Estimated by a model fitted to DFT

- tetragonal CuAlS$_{2}$ (110) covered by cubic CsBr (110): surrogate r²SCAN+rVV10 work of separation (WoS) 0.45 J/m^2
- cubic Ir (111) covered by tetragonal HfH$_{2}$ (101): surrogate r²SCAN+rVV10 work of separation (WoS) 4.07 J/m^2
- orthorhombic AgCu$_{2}$PS$_{4}$ (110) covered by hexagonal Hf (10$\bar{1}$0): surrogate r²SCAN+rVV10 (remark: this method failed a lab check: work of separation) work of separation (WoS) 2.78 J/m^2
- cubic La$_{2}$Sn$_{2}$O$_{7}$ (100) covered by cubic ZrRh$_{3}$ (100): surrogate r²SCAN+rVV10 (remark: this method failed a lab check: work of separation) work of separation (WoS) 2.22 J/m^2
- rhombohedral Mo$_{3}$Te$_{4}$ (10$\bar{1}$1) covered by TiSi$_{2}$ (010) (Cmcm): surrogate r²SCAN+rVV10 work of separation (WoS) 1.7 J/m^2
- orthorhombic Ag$_{2}$SO$_{4}$ (001) covered by trigonal Ti$_{3}$O (0001): surrogate r²SCAN+rVV10 (remark: this method failed a lab check: work of separation) work of separation (WoS) 3.24 J/m^2
- I4/mcm CoSn2(101) on C2/c Ta6S(10-1): surrogate r²SCAN+rVV10 work of separation (WoS) 2.79 J/m^2
- rhombohedral KLaO$_{2}$ (10$\bar{1}$4) covered by hexagonal Co (0001): surrogate r²SCAN+rVV10 (remark: this method failed a lab check: work of separation) work of separation (WoS) 0.69 J/m^2
- orthorhombic BaZnOS (001) covered by orthorhombic ZrPtGe (001): surrogate r²SCAN+rVV10 (remark: this method failed a lab check: work of separation) work of separation (WoS) 1.19 J/m^2
- orthorhombic PtSi (011) covered by cubic Rh (111): surrogate r²SCAN+rVV10 work of separation (WoS) 3.8 J/m^2
- P6/mmm ThNi2(0001) on Fm-3m GeTe(100): surrogate r²SCAN+rVV10 (remark: this method failed a lab check: work of separation) work of separation (WoS) 2.79 J/m^2
- orthorhombic CaSnO$_{3}$ (001) covered by cubic BaO (100): surrogate r²SCAN+rVV10 work of separation (WoS) 0.7 J/m^2
- C2/m Y2Si2O7(110) on R-3m RbTmS2(0001): surrogate r²SCAN+rVV10 work of separation (WoS) 0.23 J/m^2
- hexagonal HfB$_{2}$ (0001) covered by rhombohedral Pt$_{2}$Te$_{3}$ (0001): surrogate r²SCAN+rVV10 work of separation (WoS) 2.41 J/m^2
- rhombohedral InSe (0001) covered by cubic Co (100): surrogate r²SCAN+rVV10 (remark: this method failed a lab check: work of separation) work of separation (WoS) 1.09 J/m^2
- cubic NaF (100) covered by cubic YAg (110): surrogate r²SCAN+rVV10 (remark: this method failed a lab check: work of separation) work of separation (WoS) 0.63 J/m^2
- orthorhombic GdScO$_{3}$ (100) covered by hexagonal Mg (0001): surrogate r²SCAN+rVV10 (remark: this method failed a lab check: work of separation) work of separation (WoS) 1.13 J/m^2
- C2/m Pt3Si(11-1) on P63/mmc Nb2GaC(0001): surrogate r²SCAN+rVV10 work of separation (WoS) 5.35 J/m^2
- P6/mmm TiB2(10-11) on F-43m InAs(110): surrogate r²SCAN+rVV10 (remark: this method failed a lab check: work of separation) work of separation (WoS) 1.58 J/m^2
- rhombohedral Ag$_{3}$AsS$_{3}$ (11$\bar{2}$0) covered by hexagonal Ti (0001): surrogate r²SCAN+rVV10 (remark: this method failed a lab check: work of separation) work of separation (WoS) 3.12 J/m^2
- Im-3m Nb(100) on Pm-3m TbZn(111): surrogate r²SCAN+rVV10 work of separation (WoS) 3.12 J/m^2
- cubic Ti$_{2}$C (110) covered by hexagonal MoC (10$\bar{1}$0): surrogate r²SCAN+rVV10 work of separation (WoS) 4.44 J/m^2
- tetragonal Nb$_{5}$Se$_{4}$ (100) covered by cubic V$_{3}$Sn (110): surrogate r²SCAN+rVV10 work of separation (WoS) 3.17 J/m^2
- Sr(001) on SiC(110) (zinc blende structure): surrogate r²SCAN+rVV10 (remark: this method failed its lab check) interfacial cleavage energy 1.92 J/m^2